MoMg$_{23}$Ce$_{6}$ in Fm$\bar{3}$m by ML-DFT (r2SCAN) => plasma energy ħω_p 1.75 eV
rubidium vanadyl phosphate in P2$_{1}$2$_{1}$2$_{1}$ by ML-r²SCAN+U => average electron effective mass 23.4 mₑ
CdSmHgPSe$_{2}$ in Cmcm by ML-r²SCAN+rVV10 => bulk modulus 46.6 GPa
interface of K$_{x}$Na$_{1-x}$TaO$_{3}$ (x = 0.5) with Ba$_{x}$Sr$_{1-x}$ZrO$_{3}$ (x = 0.5) on a (001) PbSnO$_{3}$ substrate by an ML model of a dielectric-dependent hybrid + spin-orbit coupling (remark: this method failed a lab check) => valence band offset of the first layer with respect to the second layer 0.42 eV